HoSbSn (space group Pnma), (210) surface / ML-DFT (r2SCAN) / vacuum work function 4.08 eV
Sc2Hf3N4 (space group C2/m), (101) surface / ML-DFT (r2SCAN) / vacuum work function 2.68 eV